Machine-learned estimates follow: all values approximate what the named method would give, and none is a calculation or measurement. Some random noise has been added.

Method: surrogate HSE06; property: capture energy (drop in energy on adding one neutral interstitial to the neutral cluster); structure: the defect in Ge made by adding a single Fe interstitial to a vacancy with two Si on neighbouring lattice sites; value: 4.04 eV.
According to surrogate HSE06, the interstitial trapping energy for a single Cr interstitial held at the vacancy-centred Be2V cluster in Si (remark: all defects neutral) equals 2.1 eV.
Result for germanium containing the Nb_i defect and substitutional Cr on the Ge site as nearest neighbours, surrogate HSE06 level, binding energy (separated minus paired, all defects neutral): about 2.79 eV.
Going by surrogate HSE06, the binding energy (neutral pair relative to its separate neutral parts, positive if bound) for the F-on-Ge substitution next to a substitutional Cd atom in germanium should be 2.1 eV.
At the surrogate HSE06 level, the trap binding energy (last interstitial only, all species neutral, positive if trapped) for the Zr_i defect added to a vacancy decorated with four S on adjacent substitutional sites in silicon is 2.1 eV.
With surrogate HSE06, the pairwise binding energy for the first-neighbour pair formed by an extra Pt atom between lattice sites and Na occupying one Ge site in SiGe (F-43m) (remark: all defects neutral) is 3.0 eV.
